# Output of a DFT surrogate for known or invented materials

ML-r²SCAN run on NbMg4 (I4/mmm) finished: Fermi-level density of states = 0.411 per eV per atom
ML-r²SCAN run on TiNiPt6 (P4/mmm) finished: Fermi-level density of states = 0.93 per eV per atom